# Approximate values from a learned model for possibly hypothetical materials (not simulated directly)

With ML-r2SCAN, we obtain for CuScCs2P2 in P-4m2 a vibrational Helmholtz energy A_vib at 100 K of 21 meV per atom. Calculations on SrZnCrP2O8 in P-1 with ML-r2SCAN+U shifted to the HSE06 gap yield a refractive index in the long-wavelength limit of 1.7. Calculations on Ti2MnFeB4O13 in P21 with ML-HSE06 yield a linear birefringence of 0.12. Calculations on Fm-3m Xe(100) on Cmcm InI(010) with ML-r2SCAN+rVV10 yield an interface dipole of -0.1 eV.